| Compound | Space group | Case | Method | Heat of solution from its element [eV] |
|---|---|---|---|---|
| cubic Ag | I-43m | dilute Cu solute | ML-r²SCAN | 0.40 |
| hexagonal Zr | P6_3/mmc | dilute Cu solute | ML-r²SCAN | 0.58 |
| rhombohedral Ga | R-3m | dilute Y solute | ML-r²SCAN+rVV10 | -0.83 |
| tetragonal Sn | I4_1/amd | dilute In solute | ML-r²SCAN | 0.16 |